Throughout this document, values are a machine-learned model's estimates of what the named functional would produce, not calculations or measurements. Some random noise has been added.

Question: For the interface between NiAl(110) and C40-type VSi2(11-21) containing sulfur at a coverage of 0.40 ML (remark: not checked against measurements), what is the relaxed separation energy per unit area in ML-predicted r²SCAN? Answer: 0.6 J/m2.
Question: For Pt(001) bonded to Re-terminated rhenium diboride-type ReB2(0001) with carbon at 6.9 atoms per nm² in between (remark: not checked against measurements), what is the work of separation (relaxed, with the impurity staying on whichever surface gives the lower energy) in ML-predicted r²SCAN? Answer: 4.0 J/m2.
Q: What is the ML-predicted r2SCAN+rVV10 relaxed interfacial work of separation for Li(110) on Nb-terminated aluminium diboride-type NbB2(0001) with 3.6 atoms of oxygen per square nanometre trapped beneath the film (remark: this method has passed no lab check, and failed one on pairs that react)? A: 2.4 J/m2.
The ML-predicted r2SCAN+rVV10 data give the relaxed work of separation (impurity left on the energetically preferred surface) for the Bi(0001)/calcium hexaboride-type LaB6(111) stack with fluorine at 6.7 atoms per nm² between the layers (remark: this method has passed no lab check, and failed one on pairs that react) as about 0.4 J/m2.
ML-predicted r2SCAN+rVV10 puts the film-substrate work of separation (including relaxation, with the impurity remaining on the surface where it is more stable) for a film of Sb(0001) on wurtzite-type ZnO(10-10) with a sheet density of 6.0e14 fluorine atoms per cm² at the interface (remark: this method failed a lab check: a work of adhesion's change between two substrates) at 0.8 J/m2.
The ML-predicted r²SCAN number for the relaxed separation work (lower of the values for leaving the impurity on the film or on the substrate) of Ti-terminated aluminium diboride-type TiB2(0001) coated with NiAl(110), with 12.6 atoms/nm² of fluorine at the boundary (remark: not checked against measurements) is about 0.2 J/m2.
If you need the relaxed separation work (lower of the values for leaving the impurity on the film or on the substrate) for a film of Ir(001) on zircon-type ZrSiO4(100) with 1.1e15 atoms/cm² of carbon at the interface (remark: not checked against measurements), ML-predicted r²SCAN gives 0.27 J/m2.
ML-predicted r²SCAN | an overlayer of CuPd(110) on HfO2(101) (tetragonal zirconia type) with sulfur at an areal density of 8.9 nm^-2 at the buried interface (remark: not checked against measurements) | work of separation (relaxed separated slabs minus the joined interface, per unit area, with the impurity on its preferred side) | 0.1 J/m2
The ML-predicted r²SCAN prediction for the separation energy per unit area (after relaxation, impurity kept on the side that minimizes the energy) of a film of Cu3Au(111) on fluorite-type CaF2(111) with sulfur at 2/3 monolayer coverage at the interface (remark: not checked against measurements) is 0.0 J/m2.
The short answer is that the ML-predicted r²SCAN work of separation after relaxation for the interface between Mo(110) and TaN-terminated ε-Fe2N-type Ta2N(11-21) containing 1.4e15 atoms/cm² of titanium (remark: not checked against measurements) is about 4.3 J/m2.
Going by ML-predicted r2SCAN+rVV10, the relaxed separation energy per unit area for rock salt-type HfC(001) coated with W(110), with hydrogen at a coverage of 0.17 ML at the boundary (remark: this method has passed no lab check, and failed one on pairs that react) should be 3.5 J/m2.
Within the ML-predicted r2SCAN+rVV10 approximation, the work of separation after relaxation for Ta(110) bonded to TiO2-terminated cubic perovskite-type SrTiO3(001) with 6.6 fluorine atoms per square nanometre in between (remark: this method failed a lab check: a work of adhesion's change between two substrates) takes the value 1.4 J/m2.
For the film-substrate work of separation (including relaxation, with the impurity remaining on the surface where it is more stable) for the interface between Ru(0001) and TiO2(110) (rutile type) containing sulfur at an areal density of 9.1 nm^-2 (remark: this method failed a lab check: a work of adhesion's change between two substrates), the ML-predicted r2SCAN+rVV10 value is 0.37 J/m2.
